Estimated by a model fitted to DFT

Formula & Symmetry & Case & Functional & Result \\
\hline
3C-SiC & F-43m & Al on Si's site next to F on Si's site & ML-predicted DFT-HSE06 & E_bind (energy cost of separating the pair) for EF at midgap 0.87 eV \\
baddeleyite-type HfO2 & - & Al_Hf-Be_i complex & estimated DFT-HSE06 & E_bind (energy cost of separating the pair) for neutral defects 4.11 eV \\